# Predictions of a model fitted to DFT

amorphous Fe<sub>55</sub>Si<sub>13</sub>P<sub>32</sub>; ML-r2SCAN (remark: a learned potential made the glass); energy of formation -0.12 eV atom⁻¹
amorphous Zr51Sn26Si23 oxide; ML-r2SCAN+rVV10 (remark: a learned potential made the glass); energy of formation -2.97 eV atom⁻¹
amorphous S59Ge28In13 oxide; ML-r2SCAN+rVV10 (remark: a learned potential made the glass); energy of formation -1.79 eV atom⁻¹
amorphous Al<sub>0.59</sub>Ca<sub>0.41</sub>O<sub>0.044</sub>N<sub>0.834</sub>; ML-r2SCAN+rVV10 (remark: a learned potential made the glass); energy of formation -1.49 eV atom⁻¹
amorphous W<sub>30</sub>Mo<sub>4</sub>Se<sub>66</sub>; ML-r2SCAN+rVV10 (remark: a learned potential made the glass); energy of formation -0.49 eV atom⁻¹
amorphous Ca63Fe27B10 oxynitride with 29% N; ML-r2SCAN+rVV10 (remark: a learned potential made the glass); energy of formation -2.23 eV atom⁻¹
Co<sub>67</sub>Al<sub>26</sub>P<sub>7</sub> glass; ML-r2SCAN (remark: a learned potential made the glass); energy of formation -0.16 eV atom⁻¹
amorphous 44.3La<sub>2</sub>O<sub>3</sub>·29.6Ga<sub>2</sub>O<sub>3</sub>·26.1SiO<sub>2</sub>; ML-r2SCAN+rVV10 (remark: a learned potential made the glass); energy of formation -3.12 eV atom⁻¹
amorphous 56.4SnO<sub>2</sub>·37.2SiO<sub>2</sub>·6.4Al<sub>2</sub>O<sub>3</sub>; ML-r2SCAN+rVV10 (remark: a learned potential made the glass); energy of formation -2.27 eV atom⁻¹
amorphous Hf53Al22Zr19La6 oxide; ML-r2SCAN+rVV10 (remark: a learned potential made the glass); energy of formation -3.63 eV atom⁻¹
amorphous 40.8Bi<sub>2</sub>O<sub>3</sub>·59.2ZrO<sub>2</sub>; ML-r2SCAN+rVV10 (remark: a learned potential made the glass); energy of formation -2.39 eV atom⁻¹
amorphous Fe<sub>29</sub>C<sub>71</sub> (density 2.896 g/cm³); ML-r2SCAN+rVV10 (remark: a learned potential made the glass); energy of formation 0.56 eV atom⁻¹
amorphous (Nb<sub>2</sub>O<sub>5</sub>)<sub>0.702</sub>(SnO<sub>2</sub>)<sub>0.246</sub>(Ta<sub>2</sub>O<sub>5</sub>)<sub>0.053</sub>; ML-r2SCAN+rVV10 (remark: a learned potential made the glass); energy of formation -2.73 eV atom⁻¹
amorphous (HfO<sub>2</sub>)<sub>0.86</sub>(TeO<sub>2</sub>)<sub>0.14</sub>; ML-r2SCAN+rVV10 (remark: a learned potential made the glass); energy of formation -3.35 eV atom⁻¹
amorphous Si36B42Zr22; ML-r2SCAN (remark: a learned potential made the glass); energy of formation -0.17 eV atom⁻¹
amorphous Si<sub>31</sub>Te<sub>51</sub>Se<sub>18</sub>; ML-r2SCAN+rVV10 (remark: a learned potential made the glass); energy of formation -0.08 eV atom⁻¹
amorphous 54.6SiO<sub>2</sub>·36.1SrO·5.5P<sub>2</sub>O<sub>5</sub>·3.8Al<sub>2</sub>O<sub>3</sub>; ML-r2SCAN+rVV10 (remark: a learned potential made the glass); energy of formation -3.11 eV atom⁻¹
Hf<sub>84</sub>In<sub>11</sub>Ge<sub>5</sub> glass; ML-r2SCAN+rVV10 (remark: a learned potential made the glass); energy of formation -0.03 eV atom⁻¹
amorphous (SiO<sub>2</sub>)<sub>0.67</sub>(HfO<sub>2</sub>)<sub>0.33</sub>; ML-r2SCAN+rVV10 (remark: a learned potential made the glass); energy of formation -3.17 eV atom⁻¹
amorphous 72.6WO<sub>3</sub>·27.4B<sub>2</sub>O<sub>3</sub>; ML-r2SCAN+rVV10 (remark: a learned potential made the glass); energy of formation -2.30 eV atom⁻¹
amorphous Si41B37Ni22 oxynitride with 50% N; ML-r2SCAN+rVV10 (remark: a learned potential made the glass); energy of formation -1.66 eV atom⁻¹
amorphous Zr62Hf21Si17 oxide; ML-r2SCAN+rVV10 (remark: a learned potential made the glass); energy of formation -3.55 eV atom⁻¹
Cu<sub>52</sub>La<sub>25</sub>Pt<sub>23</sub> glass; ML-r2SCAN (remark: a learned potential made the glass); energy of formation -0.44 eV atom⁻¹
amorphous Si<sub>16</sub>B<sub>67</sub>N<sub>17</sub> (at.%, density 2.698 g/cm³); ML-r2SCAN+rVV10 (remark: a learned potential made the glass); energy of formation -0.07 eV atom⁻¹